Machine-learning estimates, not calculations

Compound; Theory; Remark; Work of separation [J/m²]
LuRh2 (100) (Fd-3m) on YP (100) (Fm-3m); ML-estimated r2SCAN+rVV10; -; 2.27
V3Si (100) (Pm-3n) on ScNi2 (100) (Fd-3m); ML-estimated r2SCAN+rVV10; -; 4.82
P-31m Ta2N(0001) on Pm-3m TiIr3(100); ML-estimated r2SCAN+rVV10; -; 7.18
YAg (100) (Pm-3m) on ZnSb (100) (Pbca); ML-estimated r2SCAN+rVV10; this method failed a lab check: work of separation; 2.24
TiGa3 (001) (I4/mmm) on BaB2Se6 (001) (Cmce); ML-estimated r2SCAN+rVV10; this method failed a lab check: work of separation; 1.7
BaZnO2 (10-10) (P3_121) on ZrSiO4 (100) (I4_1/amd); ML-estimated r2SCAN+rVV10; -; 1.44
KAuO2 (011) (Pmmm) on Ge (111) (Fd-3m); ML-estimated r2SCAN+rVV10; -; 1.44
Cs (111) (Im-3m) on Zr2InN (0001) (P6_3/mmc); ML-estimated r2SCAN+rVV10; -; 0.85
P6/mmm SrAg5(0001) on Pm-3m ZrIr3(111); ML-estimated r2SCAN+rVV10; -; 2.98
Pt2Si3 (10-10) (P6_3/mmc) on Ir (100) (Fm-3m); ML-estimated r2SCAN+rVV10; -; 4.4
RhSi (111) (P2_13) on W (111) (Im-3m); ML-estimated r2SCAN+rVV10; -; 4.75
P2/c InNbO4(010) on P-3m1 MgI2(0001); ML-estimated r2SCAN+rVV10; -; 0.31
film of CuAu (101) on diamond-type C (111); ML-estimated r2SCAN+rVV10; this method failed its lab check; 1.17
MgB2 (10-11) (P6/mmm) on Ga4GeO8 (001) (C2/m); ML-estimated r2SCAN+rVV10; this method failed a lab check: work of separation; 2.36
GaF3 (0001) (R-3c) on SnS2 (0001) (P-3m1); ML-estimated r2SCAN+rVV10; -; 0.14
NiB (010) (Cmcm) on SnSb2Te4 (0001) (R-3m); ML-estimated r2SCAN+rVV10; this method failed a lab check: work of separation; 0.88
Mg (10-11) (P6_3/mmc) on Nb5Te4 (110) (I4/m); ML-estimated r2SCAN+rVV10; -; 0.93
Pd20Te7 (01-12) (R-3) on CuAl (001) (C2/m); ML-estimated r2SCAN+rVV10; -; 3.09
Fm-3m HoS(100) on Pnma PdSi(011); ML-estimated r2SCAN+rVV10; -; 1.67
Fd-3m YNi2(110) on Pnma Fe3C(010); ML-estimated r2SCAN+rVV10; -; 4.02
Sb (0001) (R-3m) on ZnTe (111)B (F-43m); ML-estimated r2SCAN+rVV10; this method failed a lab check: work of separation; 0.37
La (0001) (P6_3/mmc) on Ru (10-11) (P6_3/mmc); ML-estimated r2SCAN+rVV10; -; 3.91
CuGaSe2 (101) (I-42d) on BaI2 (001) (Pnma); ML-estimated r2SCAN+rVV10; -; 0.31
SrIn2P2 (0001) (P6_3/mmc) on PbF2 (111) (Fm-3m); ML-estimated r2SCAN+rVV10; -; 0.48
BaAgSb (11-20) (P6_3/mmc) on CaBr2 (110) (Pnnm); ML-estimated r2SCAN+rVV10; -; 0.42
film of Al (001) on Na2O (110); ML-estimated r2SCAN+rVV10; this method failed a lab check: a work of adhesion's change between two substrates; 1.52
ScPt (110) (Pm-3m) on Dy2O2Te (103) (I4/mmm); ML-estimated r2SCAN+rVV10; this method failed a lab check: work of separation; 1.54
film of NiAl (110) on KBr (001); ML-estimated r2SCAN+rVV10; this method failed a lab check: a work of adhesion's change between two substrates; 0.35
MgAg (110) (Pm-3m) on CoSi2 (110) (Fm-3m); ML-estimated r2SCAN+rVV10; -; 2.33
Fe (111) (Im-3m) on ZrO2 (110) (Fm-3m); ML-estimated r2SCAN+rVV10; this method failed a lab check: work of separation; 2.09
Ag3Sn (001) (Pmmn) on RhSi (111) (P2_13); ML-estimated r2SCAN+rVV10; -; 2.33
W5Si3 (100) (I4/mcm) on BaMgF4 (010) (Cmc2_1); ML-estimated r2SCAN+rVV10; this method failed a lab check: work of separation; 0.61